Values estimated by a neural network for known or invented materials (not calculations)

With ML-r2SCAN+rVV10, we obtain for BaSrGeSe4 (Ama2) a mean electron effective mass of 0.6 m_e.